# Learned estimates of DFT results for real and hypothetical materials

According to ML-r2SCAN+rVV10 with HSE06 band edges, a silver-for-indium substitution in BiInS3 in P2_1/m (remark: further charges may be stable) has an ε(0/−) − Ev of 0.56 eV. At the ML-DFT (r2SCAN) level, Cu8AlGa2 in P-3m1 shows a modulus of elasticity in shear of 41.3 GPa.